Learned estimates of DFT results for possibly hypothetical materials (not simulated directly).

At the ML-r2SCAN level, Hf in Ti at 750 K shows a grain boundary segregation free energy of -0.14 eV. According to ML-r2SCAN, Se in Al at 400 K has a grain boundary segregation free energy of -0.94 eV.